Estimated by a model fitted to DFT

| Compound | Functional | Remark | Work of separation [J/m²] |
|---|---|---|---|
| Ga (111) covered by Ti (10-11) | ML-estimated r2SCAN+rVV10 | - | 3.5 |
| Cmce Ga(001) on P63/mmc Pm(0001) | ML-estimated r2SCAN+rVV10 | - | 2.5 |
| PtIn₂ (111) covered by TiGa₃ (001) | ML-estimated r2SCAN+rVV10 | - | 2 |
| NbRu (110) covered by TiC (100) | ML-estimated r2SCAN+rVV10 | - | 3.7 |
| Pm-3n Mo3Si(100) on P4/mbm RbAlF4(111) | ML-estimated r2SCAN+rVV10 | this method failed a lab check: work of separation | 0.6 |
| C-type Pr₂O₃ (110) covered by CoPt (001) | ML-estimated r2SCAN+rVV10 | this method failed a lab check: work of separation | 2 |
| P4/mbm V3B2(110) on P4/nmm BaHCl(101) | ML-estimated r2SCAN+rVV10 | this method failed a lab check: work of separation | 1.4 |
| FeGa₃ (111) covered by CoSn (0001) | ML-estimated r2SCAN+rVV10 | this method failed a lab check: work of separation | 3.1 |
| Sb₂S₃ (101) covered by Pb (100) | ML-estimated r2SCAN+rVV10 | this method failed a lab check: work of separation | 0.4 |
| Re (10-11) covered by Pt (111) | ML-estimated r2SCAN+rVV10 | - | 6.2 |
| Pnnm CuSe2(101) on Pm-3m CsHgF3(100) | ML-estimated r2SCAN+rVV10 | this method failed a lab check: work of separation | 0.7 |
| CsH (110) covered by FeAl₆ (100) | ML-estimated r2SCAN+rVV10 | this method failed a lab check: work of separation | 1.1 |
| hexagonal MoTe₂ (0001) covered by Sc₃InN (110) | ML-estimated r2SCAN+rVV10 | this method failed a lab check: work of separation | 1.2 |
| BiInO₃ (100) covered by ScRh₃ (100) | ML-estimated r2SCAN+rVV10 | this method failed a lab check: work of separation | 2.4 |
| CuInS₂ (110) covered by NbGa₃ (001) | ML-estimated r2SCAN+rVV10 | this method failed a lab check: work of separation | 1.4 |
| CaF₂ (111) covered by SnTe (100) | ML-estimated r2SCAN+rVV10 | - | 0.2 |